| Crystal | Theory | Interface energy [J/m²] |
|---|---|---|
| PtCoO₂ on Ge(001) | ML-r2SCAN | -1.77 |
| Mo₃Si on BeTe(110) | ML-r2SCAN | 1.80 |
| ErAs on AlGaAs₂(110) | ML-r2SCAN | 0.83 |
| MgIn on AlGaN₂(0001) | ML-r2SCAN | 0.69 |
| Pt₂Ge on Si(110) | ML-r2SCAN | -0.73 |
| RhGa on Ga₂AsP(001) | ML-r2SCAN | 1.05 |
| MoNi₄ on Cd₂SeTe(110) | ML-r2SCAN | 1.18 |
| Ta₂B on GaN(101̄0) | ML-r2SCAN | 1.68 |
| TiCr₂ on α-Ga₂O₃(0001) | ML-r2SCAN | -3.27 |
| MgAg on InAs(001) | ML-r2SCAN | 0.31 |
| VCoSi on InP(110) | ML-r2SCAN | 1.56 |
| GdB₆ on 4H-SiC(0001) | ML-r2SCAN | 2.26 |
| ScIn₃ on ZnS(110) | ML-r2SCAN | -0.16 |
| Co on c-BN(110) | ML-r2SCAN | 4.53 |
| ZrGe on In₂AsP(001) | ML-r2SCAN | 0.24 |
| Co₂Si on CdS(0001) | ML-r2SCAN | 1.36 |